compound; functional; remark; result
Si0.1875Ge0.8125/Si0.78125Ge0.1875Sn0.03125 on Ge(110); ML-HSE06 with spin–orbit coupling; this method failed a lab check; valence band offset of Si0.1875Ge0.8125 with respect to Si0.78125Ge0.1875Sn0.03125 0.3 eV
junction between InxAl1−xN (x = 0.3125) and InxGa1−xN (x = 0.1875), (0001) orientation, at the in-plane lattice constant of GaN; ML-HSE06 with spin–orbit coupling; this method failed a lab check; valence band offset of In0.3125Al0.6875N with respect to In0.1875Ga0.8125N -0.2 eV
junction between InxGa1−xAs (x = 0.0625) and In0.875Al0.125As0.5Sb0.5, (001) orientation, at the in-plane lattice constant of GaSb; ML-HSE06 with spin–orbit coupling; this method failed a lab check; valence band offset of In0.0625Ga0.9375As with respect to In0.875Al0.125As0.5Sb0.5 -0.1 eV
junction between In0.1875Ga0.8125As0.25Sb0.75 and AlxGa1−xSb (x = 0.5), (110) orientation, at the in-plane lattice constant of InP; ML-HSE06 with spin–orbit coupling; this method failed a lab check; valence band offset of In0.1875Ga0.8125As0.25Sb0.75 with respect to Al0.5Ga0.5Sb 0.1 eV
Si0.40625Ge0.59375/AlAs0.8125P0.1875 on GaAs(001); ML-HSE06 with spin–orbit coupling; this method failed a lab check; valence band offset of Si0.40625Ge0.59375 with respect to AlAs0.8125P0.1875 1.0 eV
junction between InxGa1−xAs (x = 0.5) and In0.125Al0.6875Ga0.1875As0.6875Sb0.3125, (001) orientation, at the in-plane lattice constant of InP; ML-HSE06 with spin–orbit coupling; this method failed a lab check; valence band offset of In0.5Ga0.5As with respect to In0.125Al0.6875Ga0.1875As0.6875Sb0.3125 0.0 eV
junction between In0.25Ga0.75As0.5625P0.4375 and AlAs1−xPx (x = 0.625), (001) orientation, at the in-plane lattice constant of InP; ML-HSE06 with spin–orbit coupling; this method failed a lab check; valence band offset of In0.25Ga0.75As0.5625P0.4375 with respect to AlAs0.375P0.625 0.5 eV
junction between InAs1−xPx (x = 0.5625) and ZnxCd1−xSe (x = 0.3125), (001) orientation, at the in-plane lattice constant of In0.625Ga0.375As; ML-HSE06 with spin–orbit coupling; this method failed a lab check; valence band offset of InAs0.4375P0.5625 with respect to Zn0.3125Cd0.6875Se 0.6 eV
junction between In0.5625Al0.4375As0.4375P0.5625 and GaP1−xSbx (x = 0.3125), (110) orientation, at the in-plane lattice constant of AlP0.375Sb0.625; ML-HSE06 with spin–orbit coupling; this method failed a lab check; valence band offset of In0.5625Al0.4375As0.4375P0.5625 with respect to GaP0.6875Sb0.3125 -0.7 eV
AlP0.375Sb0.625/GaAs0.25Sb0.75 on In0.125Al0.875Sb(001); ML-HSE06 with spin–orbit coupling; this method failed a lab check; valence band offset of AlP0.375Sb0.625 with respect to GaAs0.25Sb0.75 -0.5 eV
junction between InxGa1−xAs (x = 0.4375) and CdS1−xSex (x = 0.5625), (001) orientation, at the in-plane lattice constant of InP; ML-HSE06 with spin–orbit coupling; this method failed a lab check; valence band offset of In0.4375Ga0.5625As with respect to CdS0.4375Se0.5625 1.0 eV
junction between Al0.75Ga0.25As0.4375P0.5625 and InxGa1−xP (x = 0.5), (001) orientation, at the in-plane lattice constant of GaAs; ML-HSE06 with spin–orbit coupling; this method failed a lab check; valence band offset of Al0.75Ga0.25As0.4375P0.5625 with respect to In0.5Ga0.5P -0.1 eV
junction between AlAs1−xSbx (x = 0.8125) and In0.6875Al0.3125As0.5625Sb0.4375, (001) orientation, at the in-plane lattice constant of GaSb; ML-HSE06 with spin–orbit coupling; this method failed a lab check; valence band offset of AlAs0.1875Sb0.8125 with respect to In0.6875Al0.3125As0.5625Sb0.4375 -0.1 eV
junction between Si1−xGex (x = 0.0625) and Si1−xGex (x = 0.8125), (001) orientation, at the in-plane lattice constant of Si0.75Ge0.25; ML-HSE06 with spin–orbit coupling; this method failed a lab check; valence band offset of Si0.9375Ge0.0625 with respect to Si0.1875Ge0.8125 -0.7 eV
junction between GaP and InxGa1−xP (x = 0.3125), (110) orientation, at the in-plane lattice constant of GaP; ML-HSE06 with spin–orbit coupling; this method failed a lab check; valence band offset of GaP with respect to In0.3125Ga0.6875P -0.2 eV
GaAs0.6875P0.3125/AlAs on GaAs(110); ML-HSE06 with spin–orbit coupling; this method failed a lab check; valence band offset of GaAs0.6875P0.3125 with respect to AlAs 0.5 eV